Estimated by a model fitted to DFT

Formula & Theory & Remark & W$_{sep}$ [J/m^2] \\
\hline
cubic ruthenium monosilicide (110)/tetragonal magnesium fluoride (110) & ML-r2SCAN+rVV10 & - & 0.59 \\
Pm-3m ZrIr3(100) on C2/m Ni3Sn4(100) & ML-r2SCAN+rVV10 & - & 3.98 \\
Pnma SrZnO2(101) on I4/mmm Ca2ZnN2(110) & ML-r2SCAN+rVV10 & - & 0.95 \\
bcc vanadium(111)/cubic magnesium sulfide (100) & ML-r2SCAN+rVV10 & this method failed a lab check: work of separation & 1.72 \\
zirconium(0001)/lanthanum indate (001) (orthorhombic perovskite structure) interface & ML-r2SCAN+rVV10 & this method failed a lab check: a work of adhesion's change between two substrates & 3.93 \\
cubic potassium chloride (110)/proustite silver thioarsenite (11$\bar{2}$0) & ML-r2SCAN+rVV10 & - & 0.46 \\
Fm-3m Rh(110) on Fm-3m Ag(111) & ML-r2SCAN+rVV10 & - & 2.84 \\
P21/c MoO2(010) on Pm-3m SrTl(100) & ML-r2SCAN+rVV10 & - & 2.23 \\
cubic titanium carbide (100)/cubic AuZn(110) & ML-r2SCAN+rVV10 & - & 1.95 \\
Pmn21 WTe2(001) on Fm-3m AcH2(111) & ML-r2SCAN+rVV10 & - & 1.02 \\
orthorhombic titanium monosilicide (001)/pyrite-type palladium diantimonide (110) & ML-r2SCAN+rVV10 & - & 1.99 \\
orthorhombic platinum silicide (101)/bcc lithium(111) & ML-r2SCAN+rVV10 & - & 2.65 \\